Estimated by a model fitted to DFT

Compound  Symmetry  Case  Functional  Remark  Result
wurtzite ZnO  P63mc  S_O-Sn_Zn pair  ML-estimated HSE06  shallow levels aren't counted  ε(+1/0) above the valence band maximum 2.46 eV
zinc-blende ZnS  -  Cl substituting for S paired with a Cl interstitial  ML-predicted HSE06  -  binding energy (positive if they attract) (Cl_S(+1) + Cl_i(+1) → Cl_S–Cl_i(+2)) -0.15 eV
monoclinic ZrO2  -  interstitially diffusing Cr, q = +2  surrogate HSE06  -  rate-limiting migration barrier 2.58 eV
monoclinic HfO2  -  complex of an extra N atom between lattice sites and a single F interstitial at nearest-neighbour separation  ML-predicted HSE06  shallow levels aren't counted  energy of the +1/0 transition above the valence band top 2.24 eV
zinc-blende SiGe  -  Sc replacing a Si atom next to Sn substituting for Ge, an ordered alloy  ML-estimated HSE06  -  binding energy at E_F = the valence band's top 0.02 eV
ZnTe  F-43m  one Mo atom in place of a host Zn atom directly beside an empty Zn lattice site  surrogate HSE06  -  binding energy of the pair in charge state -1 0.68 eV
crystalline InGaZnO4, with Ga and Zn ordered in rows  -  complex of aluminum replacing a zinc atom and hafnium at a gallium site  ML-estimated HSE06  -  association energy for Al_Zn(+1) + Hf_Ga(+1) → Al_Zn–Hf_Ga(+2) -0.22 eV
hexagonal La2O3  -  1NN complex of the C-on-O substitution with the Si_La substitutional defect  ML-estimated HSE06  -  binding energy of the pair in charge state -1 1.56 eV
germanium  -  mobile interstitial Pd in the +1 charge state  surrogate HSE06  -  hopping barrier for long-range diffusion 0.15 eV
ZnSe  F-43m  Sr interstitial carrying total charge +2, zinc-blende  ML-HSE06  -  long-range migration barrier 1.19 eV
MgO  -  Cr_int in the 0 charge state, rock-salt  surrogate HSE06  -  migration enthalpy 0.47 eV
hafnon, HfSiO4  -  W substituting for Si with Si substituting for Hf as its nearest neighbour  surrogate HSE06  shallow levels aren't counted  transition level below conduction band (+2/+1) 3.84 eV
bulk 2H-WS2  -  nearest-neighbor pair of K at a W site and a Fe_W substitution  surrogate HSE06  -  energy gain upon Fe_W(0) + K_W(0) → Fe_W–K_W(0) 0.72 eV
diamond cubic Si  -  complex of a Cr atom at an interstitial site and interstitial Ni  ML-estimated HSE06  -  defect-pair binding energy for Cr_i(+1) + Ni_i(0) → Cr_i–Ni_i(+1) 0.22 eV
cubic BN  -  P at a site normally held by N in the first coordination shell of Sc on the B sublattice  ML-estimated HSE06  -  binding energy (positive if they attract) (P_N(0) + Sc_B(0) → P_N–Sc_B(0)) -0.77 eV
C-type Sc2O3  -  1NN complex of interstitial Na with the Ga-on-O substitution  ML-HSE06  shallow levels aren't counted  +4/+2 level, VBM-referenced 2.54 eV
β-Si3N4  -  Zn interstitial with charge +2  ML-estimated r2SCAN  -  hopping barrier for long-range diffusion 0.03 eV
diamond  -  nearest-neighbor pair of interstitial nitrogen and a vacancy on the carbon site  surrogate HSE06  -  binding energy of the pair in charge state +1 6.43 eV
zinc-blende AlAs  -  Ba_Al-Ge_Al complex  surrogate HSE06  shallow levels aren't counted  transition level above valence band (+1/0) 0.51 eV
corundum (Al2O3)  -  Co_i-F_i complex  ML-predicted HSE06  -  binding energy of the +2 complex 0.99 eV
orthorhombic Si2N2O  -  C replacing a N atom next to S on the N site  estimated HSE06  -  binding energy for C_N(0) + S_N(+1) → C_N–S_N(+1) 0.12 eV
β-Ga2O3  -  Cd on Ga's site next to interstitial C  estimated HSE06  -  binding energy for E_F pinned at the host's own trapped hole's level 0.24 eV
GaN  -  vacancy-assisted Cd on Ga sites (with V_Ga) in the -4 charge state, wurtzite  ML-r2SCAN  -  kinetic barrier to long-range diffusion 2.22 eV
Hf0.5Zr0.5O2 in hafnia's polar orthorhombic form, with Hf and Zr in alternate (001) planes  -  Zr occupying one Hf site and the Li_Hf substitutional defect side by side  estimated HSE06  -  binding energy (positive if they attract) (Li_Hf(-1) + Zr_Hf(0) → Li_Hf–Zr_Hf(-1)) 0.19 eV